Output of a DFT surrogate for possibly hypothetical materials (not simulated directly)

With ML-DFT (r2SCAN), we obtain for Co₉Zr₂Hf in R3̄m, #166 a density ρ of 9.3 g/cc. With ML-DFT (r2SCAN), we obtain for Ni₄VP₁₆ in C2/c, #15 a density ρ of 4.20 g/cc. With ML-DFT (r2SCAN), we obtain for TlAg₃Na₂ in R3̄m, #166 a density ρ of 7.27 g/cc. Calculations on InHf6O8(NO3) in Fmm2 with ML-DFT (r2SCAN) yield a density ρ of 9.01 g/cc. Calculations on BaCuAlSe3 in P21 with ML-HSEsol yield a density ρ of 5.00 g/cc. Calculations on TcCe₃O₈ in R3̄m, #166 with ML-DFT (r2SCAN) yield a density ρ of 6.81 g/cc. Calculations on VBa₂H₆ in P3̄1m, #162 with ML-DFT (r2SCAN) yield a density ρ of 4.28 g/cc. Calculations on ZnIrMg₂ in Cmcm, #63 with ML-DFT (r2SCAN) yield a density ρ of 7.56 g/cc. With ML-r2SCAN+rVV10, we obtain for BiMg₃As₂P in P6₃mc, #186 a density ρ of 4.51 g/cc. Calculations on HgSrSb₄ in F222, #22 with ML-r2SCAN+rVV10 yield a density ρ of 6.70 g/cc. With ML-DFT (r2SCAN), we obtain for KTlZrF6 in P-31c a density ρ of 4.11 g/cc. Calculations on Al₃In₂Hg in P3̄m1, #164 with ML-DFT (r2SCAN) yield a density ρ of 6.85 g/cc. With ML-DFT (r2SCAN), we obtain for Ni₂₁CrSr₂P₁₄ in Pnnm, #58 a density ρ of 6.58 g/cc. Calculations on LaRbC₂O₆ in Pmc2₁, #26 with ML-hybrid DFT (HSE06) yield a density ρ of 3.89 g/cc. With ML-r2SCAN+rVV10, we obtain for Hg2Sn2N3P in P-3m1 a density ρ of 8.78 g/cc. With ML-r2SCAN+rVV10, we obtain for K2SnTe4 in P21/m a density ρ of 4.36 g/cc. With ML-r2SCAN+rVV10, we obtain for Pt2HfIn3 in Cmmm a density ρ of 12.7 g/cc. Calculations on Sn₁₇Ti₅Ag₂O₄₈ in P1̄, #2 with ML-r2SCANh yield a density ρ of 6.46 g/cc. Calculations on Co₃ZrHf₂ in Cmmm, #65 with ML-DFT (r2SCAN) yield a density ρ of 10.8 g/cc. With ML-r2SCAN+rVV10, we obtain for Cr₈Y₇LaS₂₄ in Pbcn, #60 a density ρ of 4.24 g/cc. Calculations on YV2Pd9 in P4/mmm with ML-DFT (PBEsol) yield a density ρ of 10.6 g/cc. With ML-r2SCAN+rVV10, we obtain for Sn₃UScCa₃K₂Te₁₀ in P1̄, #2 a density ρ of 5.17 g/cc. With ML-r2SCANh, we obtain for SnCaP₂ in I4̄2d, #122 a density ρ of 3.31 g/cc. Calculations on Se₄₈Te₇ in C2, #5 with ML-hybrid DFT (HSE06) yield a density ρ of 4.48 g/cc.